Within ML-r2SCAN+D3, Te74Se26 glass (remark: a learned potential made the glass) is found to have a ΔEf of 0.11 eV/atom. Within ML-r2SCAN+U, the Bi4FeO7(1 0 1) surface [P21/m, no. 11] (from the bulk band edges) is found to have an ionization potential (IP) of 4.05 eV. Ia-3 Y2O3(110) on Pm-3m SrHfO3(100) was studied in ML-r2SCAN+rVV10 with HSE06 band edges, where its valence band offset ΔEv (positive if lower in SrHfO3) equals -0.43 eV. Al2LaPdPt2Ta [I4/mmm, no. 139] was studied in ML-r2SCAN, where its formation energy per atom equals -0.94 eV/atom. CoRu3Y2 [R-3m, no. 166] was studied in ML-r2SCAN, where its Drude plasma frequency equals 3.61 eV. Within ML-r2SCAN, a V_P^× center in P2ScSnZr2 [P63/mmc, no. 194] (under phosphorus-rich conditions) is found to have an E_form of 4.01 eV. Within ML-HSE06+SOC, the junction between GaP and In0.375Al0.5Ga0.125N, coherently strained to (10−10)-oriented ZnO (remark: this method failed a lab check) is found to have a valence band offset ΔEv (positive if lower in In0.375Al0.5Ga0.125N) of 0.59 eV. Within ML-r2SCAN on a learned potential's paths, vacancy-mediated oxygen self-diffusion in Ca4O6Ti [R-3c, no. 167] (path: the easiest) is found to have a migration barrier of 0.63 eV. InNbTa2 [P4/mmm, no. 123] was studied in ML-r2SCAN, where its Drude plasma frequency equals 3.83 eV. Within ML-r2SCAN, CrLa2O8Te [Cmmm, no. 65] (remark: without LO-TO splitting) is found to have a maximum zone-center phonon frequency (no LO-TO splitting) of 756 cm-1. Within ML-r2SCAN+rVV10, Ta2O5–HfO2 glass (36.1 mol% Ta2O5, 63.9 mol% HfO2) (remark: a learned potential made the glass) is found to have a Young's modulus of 115 GPa. PdTe2 on N-terminated diamond(110) was studied in ML-r2SCAN with HSE06 band edges (remark: this method failed a lab check), where its Schottky barrier height for electrons equals 2.24 eV. Within ML-r2SCAN, amorphous W66N23Ni11 (remark: a learned potential made the glass) is found to have a ρ of 16.08 g/cm^3. Pr and K on each other's sites in K4Pr2Se2S5 [P212121] (charge: 0) was studied in ML-r2SCAN, where its antisite pair formation energy (nearby sites) equals 0.88 eV. Within ML-r2SCAN, the (011) surface of NbSi2GeP3 [Pnma] is found to have a work function Φ of 4.98 eV. Within ML-r2SCAN+U, LaAlWO6 [P-31c] is found to have an effective mass of a hole (m*h) of 2.77 mₑ. Pd on In's site in AgCuInGaTe4 [I-4] was studied in ML-HSE06 (remark: further charges may be stable), where its (0/−) level relative to the valence band maximum equals 0.20 eV. Within ML-r2SCAN, Sn3Sc on amorphous HfSiO4 (remark: a learned potential made the glass; this method failed a lab check) is found to have an eWF of 4.04 eV. AlSeSi [R-3m, no. 166] was studied in ML-HSE06, where its high-frequency dielectric constant ε∞ equals 6.92. H6LaZn12 [R-3m, no. 166] was studied in ML-r2SCAN, where its Drude plasma frequency equals 4.04 eV. MgO4Ru [P2/c, no. 13] was studied in ML-PBEsol+U, where its εs equals 23.5. the 1L-WSe2/CoSi2 (110) interface was studied in ML-r2SCAN+rVV10 with HSE06 band edges (remark: this method failed a lab check), where its Schottky barrier height for electrons equals 0.86 eV. Within ML-PBE0, a Sb_Zr center in ferroelectric orthorhombic zirconia (remark: further charges may be stable) is found to have a (+/0) level relative to the valence band maximum of 3.77 eV. Within ML-r2SCAN+rVV10 with HSE06 band edges, Cccm SrGa2Te4(010) on F-43m BP(110) is found to have a valence band offset ΔEv (positive if lower in BP) of 0.63 eV. Within ML-r2SCAN and HSE06, Ac2Cr5La3N15 [C2/c, no. 15] is found to have an εs of 25.7. PbS in bilayer form was studied in ML-r2SCAN+rVV10 (remark: this method failed a lab check), where its energy per unit area required to separate the layers equals 0.388 J m-2. Within ML-r2SCAN+rVV10 with HSE06 band edges, Nb(110) on YAlO3(001) (orthorhombic perovskite structure) is found to have a Schottky barrier height for electrons of 2.83 eV. Within ML-HSE06, a Na_Ca center in CaCuSe2TeY [Cmcm, no. 63] (remark: further charges may be stable) is found to have a (0/−) level relative to the valence band maximum of 0.01 eV. Within ML-r2SCAN, the CoIr/a-HfO2 interface, interfacial oxygen 2 nm⁻² (remark: a learned potential made the glass; this method failed a lab check) is found to have an eWF of 4.93 eV. ZrO2-TiO2-HfO2 glass (molar ratio 45:35:20) was studied in ML-r2SCAN (remark: a learned potential made the glass), where its static dielectric constant equals 24.3. Within ML-r2SCAN, Si0.9Hf0.1O1.41N0.4 glass (remark: a learned potential made the glass) is found to have a static dielectric constant of 5.67. Within ML-RPBE, the (100) surface of BiAgTe [P213] is found to have a ΔE_O (RPBE) of 1.42 eV.